Machine-learning estimates, not calculations

bixbyite In2O3, H_i diffusion, charge state +1; surrogate r²SCAN; migration barrier 0.97 eV
tetragonal ZrO2, Ti_i diffusion, charge state +4; ML-estimated r²SCAN; migration barrier 2.45 eV
anatase TiO2, Au_i diffusion, charge state +2; ML-estimated r²SCAN; migration barrier 1.25 eV
ordered ferroelectric Hf0.5Zr0.5O2, Y_i diffusion, charge state +3; estimated HSE; migration barrier 2.42 eV